Machine-learning estimates, not calculations

α-Al2O3 [R-3c], P(Al)-v(O) | ML-HSE06 hybrid DFT | binding energy Eb (isolated defects minus complex) for EF at midgap: 1.31 eV